Surrogate-model predictions

theta-alumina, complex of a Hf dopant on an Al site and a W dopant on an Al site | ML-predicted HSE06 hybrid DFT (remark: shallow levels aren't counted) | transition level above valence band (+2/+1) 3.84 eV